Predictions of a model fitted to DFT

[ML-r2SCAN] Y2CaRhO6 (space group P21/c): conduction-band effective mass = 14.2 m₀
[ML-r2SCAN+U+rVV10] C4H8MnO7 (space group P-1): conduction-band effective mass = 6.0 m₀
[ML-r2SCAN+U] FeVW2O8 (space group Pnnm): conduction-band effective mass = 3.5 m₀
[ML-r2SCAN] LaNdS3 (space group Pnma): conduction-band effective mass = 0.52 m₀